Estimates for ideal, clean interfaces

## Pnma Ru2Si(001)/Pmmn Cu3Ge(001) stack
ML-predicted r²SCAN+rVV10 results
work of separation: 3.73 J/m²

## P4/mbm V3B2(100)/Fddd RuAl2(111) stack
ML-predicted r²SCAN+rVV10 results
remark: this method failed a lab check: work of separation
work of separation: 4.06 J/m²

## P6_3/mmc Os(10-11)/R-3m B6O(01-12) stack
ML-predicted r²SCAN+rVV10 results
remark: this method failed a lab check: work of separation
work of separation: 4.14 J/m²

## P2_13 CoSi(111)/P4/mmm CoPt(101) stack
ML-predicted r²SCAN+rVV10 results
work of separation: 3.44 J/m²